## Fm$\bar{3}$m PrH$_2$(111)/P6$_3$mc GaN(10$\bar{1}$0)
ML-r²SCAN+rVV10 with HSE06 band edges results
remark: this method failed a lab check; 4f levels left out
n-type Schottky barrier: 0.9 eV

## amorphous In$_2$Se$_3$
ML-r²SCAN+rVV10 results
remark: a learned potential made the glass
dens.: 5.6 g/cc

## hexagonal Tl$_4$ThO$_4$ [P$\bar{6}$]
ML-r²SCAN+rVV10 results
remark: without LO-TO splitting
highest optical phonon frequency at Γ: 537 cm^-1

## Pm$\bar{3}$m TbHg(100) on top of P4$_2$/mnm ZnF$_2$(100)
ML-r²SCAN+rVV10 results
remark: this method failed a lab check
interface separation energy: 3.6 J/m²

## In$_{0.75}$Al$_{0.25}$As/In$_{0.5625}$Ga$_{0.4375}$As$_{0.5625}$Sb$_{0.4375}$ heterojunction, coherently strained to (001)-oriented InP
ML-HSE06 with spin–orbit coupling results
remark: this method failed a lab check
electron barrier from In$_{0.75}$Al$_{0.25}$As into In$_{0.5625}$Ga$_{0.4375}$As$_{0.5625}$Sb$_{0.4375}$: 0.0 eV

## Ti5Zn4La [P4/mmm]
ML-DFT (r2SCAN) results
bulk modulus B$_0$: 95 GPa

## bilayer Sn$_2$Y$_2$S$_5$
ML-r²SCAN+rVV10 results
remark: this method failed a lab check
separation work: 0.34 J/m²

## amorphous S-As-Ge-Se-Sb (21 at.% As, 20 at.% Ge, 11 at.% Se and 10 at.% Sb, balance S)
ML-hybrid DFT (HSE06) results
remark: a learned potential made the glass
estimated electronic band gap ignoring tail states: 2.2 eV

## hexagonal Ti$_5$Ge$_4$ [P6$_3$/mcm]
ML-DFT (r2SCAN) results
bulk modulus B$_0$: 139 GPa

## tetragonal Ca$_{15}$Zn$_9$Ga$_2$Bi$_{10}$Pd$_8$ [I4/mcm]
ML-DFT (r2SCAN) results
estimated VBM–CBM gap: 0.0 eV

## orthorhombic Ga$_3$O$_4$Br [Cmcm]
ML-HSE06, on the structure from r²SCAN results
HSE06 electronic dielectric constant: 3.6

## monoclinic Zn$_2$Al$_2$S$_5$(1 0 0) [P2$_1$]
ML-r²SCAN+rVV10 results
surface energy σ: 0.5 J/m²

## ZrZn14W [Imm2]
ML-DFT (r2SCAN) results
estimated VBM–CBM gap: 0.0 eV

## monoclinic La$_6$SnAs$_2$Se$_3$ [C2/m]
ML-r²SCAN+rVV10 results
estimated VBM–CBM gap: 0.0 eV

## orthorhombic CsY(BH$_4$)$_4$ [Cmcm]
ML-DFT (r2SCAN) results
hole eff. mass: 4 m0

## triclinic Ti$_2$O(PO$_4$)$_2$ [P$\bar{1}$]
ML-DFT (r2SCAN) results
remark: without LO-TO splitting
highest optical phonon frequency at Γ: 1205 cm^-1